formula & space group & system & functional & ionization potential [eV] \\
\hline
cubic Ra(BrO$_{3}$)$_{2}$ & #205 & (110) surface, from the bulk band edges & ML-r2SCAN meta-GGA & 7.55 \\